# Neural-network predictions

When Y3Pt2Au in P4/mmm is calculated with ML-DFT (r2SCAN), the predicted band-gap energy is 0.0 eV.
We ran ML-r2SCAN+rVV10 on the ScNiBi (110)/Zn2V2O7 (110) interface (remark: this method failed a lab check) and found that its work of separation W_sep is 1.7 J m-2.
When Sc2RhPt in Fm-3m is calculated with ML-DFT (r2SCAN), the enthalpy of formation is -1.2 eV per atom.
We ran ML-DFT (r2SCAN) on amorphous Si35N30H35 at 2.553 g/cm³ (remark: a learned potential made the glass) and found that its static k value is 8.
When YRh4CuSn2 in Pm-3m is calculated with ML-DFT (r2SCAN), the plasma frequency ω_p is 3.1 eV.
We ran ML-DFT (r2SCAN) on Na6ZnF8 in Fm-3m and found that its bulk modulus B_0 is 49 GPa.
We ran ML-DFT (r2SCAN) on Ge/Sc site exchange in Sc5Ge3 in Pnma (charge: 0) and found that its defect formation energy E_form of a closely spaced antisite pair is 4.5 eV.
When BaVO3Cl in Pnma (at 300 K) is calculated with ML-DFT (r2SCAN), the isotope-pure lattice thermal conductivity (LTC) is 2.3 W/mK.
We ran ML-r2SCAN+rVV10 on C34H26O4 in P-1 and found that its electron effective mass m* is 5 m0.
When a film of NdS2 (100) on SrTiO3 (100) is calculated with ML-r2SCAN+rVV10 with HSE06 band edges (remark: 4f levels left out), the valence band lineup (NdS2 measured from SrTiO3) is 2.0 eV.
When Cd2MgWO6 in P63/mmc is calculated with ML-DFT (r2SCAN), the high-frequency dielectric constant is 4.6.
When I-42m Cu2ZnSiTe4(103) on Pn-3m Cu2O(111) is calculated with ML-r2SCAN+rVV10 (remark: this method failed a lab check), the work of separation W_sep is 1.1 J m-2.
We ran ML-DFT (r2SCAN) on the (10-11) Ba6OsZr5O18 surface in R-3m and found that its valence band maximum below the vacuum level is 2.8 eV.
When a RuAl (110)/rhenium diboride-structured ReB2 (10−10) stack is calculated with ML-r2SCAN+rVV10 (remark: this method failed a lab check), the work of separation W_sep is 4.9 J m-2.
We ran ML-DFT (r2SCAN) on SrGa2O3S in Imm2 and found that its electronic contribution to the dielectric constant from r2SCAN is 3.6.
We ran ML-r2SCAN with HSE06 band edges on La on Ba's site in BaCu2O2 in I41/amd (in the growth that favours it most) (remark: further charges may be stable) and found that its formation energy with the Fermi level at midgap is 0.9 eV.